Estimated by a model fitted to DFT

film of orthorhombic CaTi$_2$O$_4$(001) on orthorhombic ZnCl$_2$(010); surrogate r2SCAN+rVV10 (remark: this method failed a lab check: work of separation); work of separation 1.39 J m-2
film of orthorhombic CuSe$_2$(101) on orthorhombic YGe$_3$(010); surrogate r2SCAN+rVV10; work of separation 2.56 J m-2
film of tetragonal BaNb$_4$O$_6$(001) on cubic Co(111); surrogate r2SCAN+rVV10; work of separation 1.77 J m-2
film of cubic Ge(100) on orthorhombic Sr$_2$Ta$_2$O$_7$(010); surrogate r2SCAN+rVV10; work of separation 0.5 J m-2
film of cubic Si(110) on cubic CsF(100); surrogate r2SCAN+rVV10; work of separation 0.29 J m-2
film of trigonal Ti$_3$O(0001) on cubic TiRu(100); surrogate r2SCAN+rVV10; work of separation 5.57 J m-2
film of cubic Fe(100) on cubic LaNi$_2$(110); surrogate r2SCAN+rVV10; work of separation 3.22 J m-2
film of tetragonal YPO$_4$(110) on orthorhombic As$_2$SO$_6$(001); surrogate r2SCAN+rVV10; work of separation 0.46 J m-2
film of orthorhombic NdGaO$_3$(100) on hexagonal GaN(11-20); surrogate r2SCAN+rVV10; work of separation 1.99 J m-2
I4/mcm CuAl2(211) on I4/mcm SrS2(112); surrogate r2SCAN+rVV10 (remark: this method failed a lab check: work of separation); work of separation 1.06 J m-2
film of cubic TbTe(100) on orthorhombic NiSb$_2$(101); surrogate r2SCAN+rVV10; work of separation 1.29 J m-2
film of hexagonal Tc(10-11) on tetragonal Nb$_5$Se$_4$(100); surrogate r2SCAN+rVV10; work of separation 2.01 J m-2
film of tetragonal TiAl(001) on cubic Pd$_3$Sn(100); surrogate r2SCAN+rVV10; work of separation 5.54 J m-2
P4/mmm MnAl(001) on P63/mmc Pt2Si3(10-10); surrogate r2SCAN+rVV10; work of separation 3.05 J m-2
film of cubic FeCo(110) on tetragonal RuO$_2$(100); surrogate r2SCAN+rVV10; work of separation 3.2 J m-2
film of orthorhombic RuB$_2$(110) on rhombohedral PrAlO$_3$(01-12); surrogate r2SCAN+rVV10 (remark: this method failed a lab check: work of separation); work of separation 1.47 J m-2
film of cubic Nb$_3$Ge(100) on trigonal Ta$_2$C(0001); surrogate r2SCAN+rVV10; work of separation 4.9 J m-2
film of cubic RuS$_2$(100) on tetragonal SrTiN$_2$(001); surrogate r2SCAN+rVV10; work of separation 0.92 J m-2
film of hexagonal CdSe(11-20) on monoclinic ZrS$_3$(001); surrogate r2SCAN+rVV10; work of separation 0.22 J m-2
film of hexagonal Mg(0001) on cubic Co$_2$MnGa(110); surrogate r2SCAN+rVV10; work of separation 2.5 J m-2
P6/mmm TaB2(0001) on Im-3m W(111); surrogate r2SCAN+rVV10; work of separation 5.26 J m-2
film of hexagonal Mg(0001) on tetragonal LaOF(100); surrogate r2SCAN+rVV10 (remark: this method failed a lab check: work of separation); work of separation 0.73 J m-2
film of cubic SnF$_3$(110) on tetragonal InGaSb$_2$(100) [zincblende (110)]; surrogate r2SCAN+rVV10; work of separation 0.47 J m-2
P63/mmc Mg(10-11) on Fdd2 Ba3P4(110); surrogate r2SCAN+rVV10 (remark: this method failed a lab check: work of separation); work of separation 0.78 J m-2